1. SrMg2As2(0001) (P-3m1) with a Ca2SiO4(110) (Pnma) overlayer, coincidence cell 2: ML-r2SCAN+rVV10 with HSE06 band edges E_v(Ca2SiO4) - E_v(SrMg2As2) -3.47 eV
2. P-3m1 MgI2(0001) on C2221 Y3TaO7(010): ML-r2SCAN+rVV10 with HSE06 band edges E_v(MgI2) - E_v(Y3TaO7) -0.15 eV
3. Si3Ge(110) (P-4m2) [diamond structure (100)] with a MgCl2(0001) (P-3m1) overlayer: ML-r2SCAN+rVV10 with HSE06 band edges E_v(MgCl2) - E_v(Si3Ge) -4.27 eV
4. Si(100) (Fd-3m) with a Fe3Al2Si3(001) (P-1) overlayer, coincidence cell 2: ML-r2SCAN+rVV10 with HSE06 band edges E_v(Fe3Al2Si3) - E_v(Si) 0.27 eV
5. ZnGeAs2(100) (I-42d) with a NaF(100) (Fm-3m) overlayer: ML-r2SCAN+rVV10 with HSE06 band edges E_v(NaF) - E_v(ZnGeAs2) -4.70 eV
6. AlAs(110) (F-43m) with an Ar(110) (Fm-3m) overlayer: ML-r2SCAN+rVV10 with HSE06 band edges E_v(Ar) - E_v(AlAs) -5.51 eV
7. InP(111)A (F-43m) with a Cu3VSe4(100) (P-43m) overlayer, coincidence cell 2: ML-r2SCAN+rVV10 with HSE06 band edges E_v(Cu3VSe4) - E_v(InP) -0.56 eV
8. Fm-3m CaO(100) on Ia-3 Sc2O3(110): ML-r2SCAN+rVV10 with HSE06 band edges E_v(CaO) - E_v(Sc2O3) 0.42 eV
9. Pnma Ba3GeO(010) on Pm-3m BaSnO3(110): ML-r2SCAN+rVV10 with HSE06 band edges E_v(Ba3GeO) - E_v(BaSnO3) 3.25 eV
10. Ima2 Sr2In2O5(100) on R-3c Cr2O3(01-12): ML-r2SCAN+rVV10 with HSE06 band edges E_v(Sr2In2O5) - E_v(Cr2O3) 1.53 eV
11. AcCl3(10-10) (P63/m) with a Bi2In4S9(001) (P21/m) overlayer: ML-r2SCAN+rVV10 with HSE06 band edges E_v(Bi2In4S9) - E_v(AcCl3) 1.96 eV
12. ZnCr2O4(100) (Fd-3m) with a LaAsTe(100) (Pnma) overlayer: ML-r2SCAN+rVV10 with HSE06 band edges E_v(LaAsTe) - E_v(ZnCr2O4) 2.35 eV